SrCe2TiS3F6 (P-1, No. 2), (001)-oriented surface
functional: ML-r²SCAN
surface energy γ: 0.45 J m-2

Mn3Al5 (Immm), (011) surface
functional: ML-r²SCAN
surface energy γ: 1.57 J m-2